Estimates from a network trained on simulations for materials that may not exist (not simulated directly)

[ML-r2SCAN] a-Ge0.67Te0.19Se0.14 (remark: a learned potential made the glass): εs = 25.2
[ML-r2SCAN] a-Ga0.41In0.26Si0.22Ta0.11O1.72 (remark: a learned potential made the glass): εs = 11.1